Provenance: each value below was estimated by a machine-learned model emulating the named method, and none was calculated or measured. Some random noise has been added.

The surrogate DFT-r2SCAN value of the segregation energy (energy change on moving the dopant from inside the semiconductor to its most stable interface site) for scandium at an interstitial site at the buried interface of Ni3Si-covered Ge(100) (remark: an idealized interface) is -2.84 eV.
Going by surrogate r2SCAN+rVV10, the relaxed work of separation (cost per unit area of detaching the film, with the impurity on the more favourable face) for the Rh(111)/ZrSiO4(100) (zircon structure) stack with 8.9 atoms of aluminum per square nanometre between the layers (remark: this method failed a lab check: a work of adhesion's change between two substrates) should be 1.7 J/m^2.
Density functional theory with surrogate DFT-r2SCAN puts the bulk-to-interface segregation energy for Ni3Ge on Si(110) with the N_Si substitutional defect at the interface (remark: an idealized interface) at about -2.7 eV.
Entry for the Pd(111)/MoC(10-10) (tungsten carbide structure) boundary decorated with 1/3 ML of nitrogen (remark: this method has passed no lab check, and failed one on pairs that react): surrogate r2SCAN+rVV10 relaxed interfacial work of separation = about 3.19 J/m^2.
As for In on Ge's site next to interstitial Li in diamond-cubic Ge (Fd-3m), the pair binding energy for neutral defects (positive if bound) with surrogate DFT-HSE06 comes out at 1.4 eV.
As for Mo on In's site next to interstitial S in zinc-blende InP (F-43m), the binding energy (positive if they attract) (between neutral defects) with surrogate DFT-HSE06 comes out at 1.2 eV.
For the 1NN complex of the C_W substitutional defect with an extra zinc atom on the monolayer in single-layer WSe2, surrogate DFT-HSE06 gives the neutral-pair binding energy (positive when the pair is more stable than its separate neutral parts) as 3.75 eV.
Here the bulk-to-interface segregation energy for the aluminum interstitial at the plane of contact between SrSi (relaxed from COD 1538529) and SiGe(110) (remark: an idealized interface) is given by surrogate DFT-r2SCAN as about -2.5 eV.
Surrogate DFT-HSE06 binding energy (positive if they attract) (between neutral defects) for the complex formed by a substitutional Ru impurity at the Si site and a substitutional Y impurity at the Si site in zinc-blende Si0.5Ge0.5 (F-43m, an ordered alloy): 0.69 eV.
